Cu3 Dy3 Ni6 Si4 (F-43m) was studied in ML-r2SCAN, where its volumetric mass density equals 8.43 g/cc.

Bi1 Ga1 Sc2 Se6 (C2/c) (at a temperature of 300 K) was studied in ML-r2SCAN+rVV10, where its median phonon group velocity (heat-carrying modes) equals 1.61 km/s.

Fe1 Nb2 S6 (C2/m) was studied in ML-r2SCAN+rVV10, where its E_coh equals 5.06 eV atom⁻¹.

Ga1 N1 Ti2 (P4/nmm) was studied in ML-r2SCAN, where its reflectance at 550 nm equals 52.4 %.

Fm-3m TaC(100)/P4/mmm CuAu(101) was studied in ML-r2SCAN+rVV10, where its V_CPD equals -1.43 eV.

amorphous Ge31In42Te27 was studied in ML-r2SCAN+rVV10 (remark: a learned potential made the glass), where its mean bond length equals 2.758 angstrom.

Co4 Mn1 Ti1 (P3m1) was studied in ML-r2SCAN, where its ferromagnetic stabilization energy relative to the lowest competing magnetic order equals 79 meV per magnetic atom.

Within ML-r2SCAN, C1 N1 Si1 Th1 (I4mm) is found to have an electronic density of states at the Fermi level N(EF) of 0.239 per eV per atom.

Within ML-r2SCAN, Ga1 Pt5 Zn3 (F-43m) is found to have a volumetric mass density of 15.5 g/cc.

Rh5 Ru1 Sb6 (P21/m) was studied in ML-r2SCAN, where its mean interband ε″ (800–2500 nm) equals 24.6.

Within ML-r2SCAN, Ca3 Co2 Ga9 (Immm) is found to have a CIE L* of 79.8.

Br6 Li2 Re1 (R-3) was studied in ML-r2SCAN+rVV10, where its predicted minimum direct energy gap equals 1.81 eV.

BaCaZn3 (Cmcm) was studied in ML-r2SCAN, where its interband ε2 at 3 eV equals 4.07.

Within ML-r2SCAN, Cs1 O6 Pd1 Se1 (P-31c) is found to have a smallest principal plasma frequency of 0.23 eV.

Co2 Ni5 Tc1 (I4/mmm) was studied in ML-r2SCAN, where its volume magnetization μ0M equals 0.965 T.

Within ML-r2SCAN, the (101) surface of CoV3(PO4)4 (P1) (from the bulk band edges) is found to have an electron affinity (EA) of 5.96 eV.

Within ML-r2SCAN+rVV10 shifted to the HSE06 gap, Ba4 Cl1 I1 N2 (R-3m) is found to have a threshold energy for direct absorption of 1 per micrometer of 2.33 eV.

Within ML-r2SCAN, Cu3 S3 Se1 (P21/m) is found to have a CIE L* of 59.6.

Within ML-r2SCAN, Cu6 Ga1 Mn3 Pt6 (P-3) is found to have an E_coh of 4.78 eV atom⁻¹.

Within ML-r2SCAN+U, Ca6 Mo5 O27 Sn6 (P3) is found to have a me*[001] of 7.5 m0.

Within ML-r2SCAN, Al1 Co4 (I4/m) is found to have an interband ε2 at 2 eV of 16.1.

Within ML-r2SCAN, C3 Fe2 Zr1 (Immm) is found to have a Poisson's ratio σ of 0.271.

Within ML-r2SCAN shifted to the HSE06 gap, Ca1 O3 Re1 (P6322) is found to have a n(E ⊥ c) at 589 nm of 2.39.

Cmcm InI(111)/F-43m BN(100), coincidence cell 2 was studied in ML-r2SCAN+rVV10, where its interface dipole (ID) equals -0.39 eV.

Within ML-r2SCAN, B1 Ir6 La1 (R-3m) is found to have a ħω_p (intraband, unscreened) of 3.32 eV.

Ga3 Ir2 Sr1 (Cmcm) was studied in ML-r2SCAN, where its second-order elastic constant C12 equals 79 GPa.

Au1 La1 Pd1 Zn1 (R3m) was studied in ML-r2SCAN, where its second-order elastic constant C13 equals 60 GPa.

Within ML-r2SCAN+U+rVV10 and HSE06, F8 Fe2 O1 (P1) is found to have an optical refractive index of 1.592.

La6 O8 Te1 (R-3) was studied in ML-r2SCAN, where its phonon free energy at 1000 K equals -330 meV/atom.

Within ML-r2SCAN shifted to the HSE06 gap, Cs1 F6 Na5 (C2/m) is found to have a predicted blueshift of the absorption onset from the bandgap of 0.126 eV.

Au1 Ge2 Mo1 Na3 S2 (P3) was studied in ML-r2SCAN, where its universal elastic anisotropy index equals 0.93.

Within ML-r2SCAN and HSE06, Br3 F1 Si1 (Pnma) is found to have a normal-incidence reflectance below the band gap of 0.0559.